Estimated by a model fitted to DFT

ML-hybrid DFT (HSE06) gives the nitrogen–hydrogen complex (N$_{\mathrm{As}}$–H$_{\mathrm{i}}$) in zinc-blende boron arsenide a binding energy of the complex for N$_{\mathrm{As}}^{0}$ + H$_{\mathrm{i}}^{0}$ -> (N$_{\mathrm{As}}$-H$_{\mathrm{i}}$)$^{0}$ (positive if bound) of 1.83 eV.
surrogate hybrid DFT (HSE06) gives the lutetium–nitrogen complex (LuGa–NAs) in CuAu-type InGaAs$_{2}$ (an ordered alloy) a binding energy of the complex for Fermi energy at mid-gap (positive if bound) of 0.59 eV.
ML-predicted hybrid DFT (HSE06) gives the aluminum–yttrium complex (AlZn–YZn) in wurtzite zinc(II) oxide a binding energy of the complex for neutral defects (positive if bound) of -0.42 eV.
ML-predicted hybrid DFT (HSE06) predicts that the fluorine–copper complex (F$_{\mathrm{O}}$–Cu$_{\mathrm{i}}$) in α-aluminium oxide in R$\bar{3}$c, #167 has a binding energy of the complex for F$_{\mathrm{O}}^{+1}$ + Cu$_{\mathrm{i}}^{+1}$ -> (F$_{\mathrm{O}}$-Cu$_{\mathrm{i}}$)$^{+2}$ (positive if bound) of -0.23 eV.
ML-predicted hybrid DFT (HSE06) gives the strontium–tungsten complex (SrGa–WGa) in β-gallia in C2/m, #12 a binding energy of the complex for neutral defects (positive if bound) of 3.15 eV.
ML-hybrid DFT (HSE06) predicts that W on Ga's site next to interstitial Li in wurtzite GaN in P63mc has a binding energy of the complex for W$_{\mathrm{Ga}}^{+1}$ + Li$_{\mathrm{i}}^{+1}$ -> (W$_{\mathrm{Ga}}$-Li$_{\mathrm{i}}$)$^{+2}$ (positive if bound) of -0.28 eV.
ML-hybrid DFT (HSE06) predicts that the beryllium–indium complex (BeAl–InAl) in 2H-aluminum nitride has a binding energy of the complex for Be$_{\mathrm{Al}}^{0}$ + In$_{\mathrm{Al}}^{0}$ -> (Be$_{\mathrm{Al}}$-In$_{\mathrm{Al}}$)$^{0}$ (positive if bound) of 0.09 eV.
surrogate hybrid DFT (HSE06) gives interstitial C next to interstitial Na in BN in F-43m a binding energy of the complex for C$_{\mathrm{i}}^{-2}$ + Na$_{\mathrm{i}}^{+1}$ -> (C$_{\mathrm{i}}$-Na$_{\mathrm{i}}$)$^{-1}$ (positive if bound) of 3.24 eV.
estimated hybrid DFT (HSE06) gives the vacancy–chromium complex (V$_{\mathrm{O}}$–Cr$_{\mathrm{i}}$) in monoclinic HZO in Pc, #7 (an ordered alloy) a binding energy of the complex for V$_{\mathrm{O}}^{0}$ + Cr$_{\mathrm{i}}^{0}$ -> (V$_{\mathrm{O}}$-Cr$_{\mathrm{i}}$)$^{0}$ (positive if bound) of 1.2 eV.
ML-predicted hybrid DFT (HSE06) predicts that As on Si's site next to La on Si's site in diamond cubic Si in Fd-3m has a binding energy of the complex for As$_{\mathrm{Si}}^{+1}$ + La$_{\mathrm{Si}}^{+1}$ -> (As$_{\mathrm{Si}}$-La$_{\mathrm{Si}}$)$^{+2}$ (positive if bound) of 0.44 eV.
ML-estimated hybrid DFT (HSE06) predicts that Fe on Ga's site next to interstitial Li in zinc-blende GaSb in F-43m has a binding energy of the complex for Fe$_{\mathrm{Ga}}^{-1}$ + Li$_{\mathrm{i}}^{+1}$ -> (Fe$_{\mathrm{Ga}}$-Li$_{\mathrm{i}}$)$^{0}$ (positive if bound) of 0.38 eV.
ML-estimated hybrid DFT (HSE06) gives the indium–niobium complex (InHf–NbHf) in m-hafnium dioxide a binding energy of the complex for In$_{\mathrm{Hf}}^{0}$ + Nb$_{\mathrm{Hf}}^{+1}$ -> (In$_{\mathrm{Hf}}$-Nb$_{\mathrm{Hf}}$)$^{+1}$ (positive if bound) of 0.12 eV.
estimated hybrid DFT (HSE06) predicts that the antimony–hydrogen complex (Sb$_{\mathrm{In}}$–H$_{\mathrm{i}}$) in ZB indium(III) phosphide has a binding energy of the complex for neutral defects (positive if bound) of 0.86 eV.
ML-predicted hybrid DFT (HSE06) predicts that the bismuth–scandium complex (BiC–ScSi) in 4H-silicon carbide has a binding energy of the complex for Bi$_{\mathrm{C}}^{+2}$ + Sc$_{\mathrm{Si}}^{0}$ -> (Bi$_{\mathrm{C}}$-Sc$_{\mathrm{Si}}$)$^{+2}$ (positive if bound) of 1.41 eV.
ML-estimated hybrid DFT (HSE06) predicts that the fluorine–titanium complex (FO–TiGa) in monoclinic IGZO in P2/m, #10 (an ordered alloy) has a binding energy of the complex for neutral defects (positive if bound) of -0.38 eV.
surrogate hybrid DFT (HSE06) gives the bromine–bromine complex (BrTe–BrTe) in zinc-blende cadmium telluride in F$\bar{4}$3m, #216 a binding energy of the complex for Br$_{\mathrm{Te}}^{+1}$ + Br$_{\mathrm{Te}}^{+1}$ + 2 e⁻ -> (Br$_{\mathrm{Te}}$-Br$_{\mathrm{Te}}$)$^{0}$ (positive if bound) of -0.04 eV.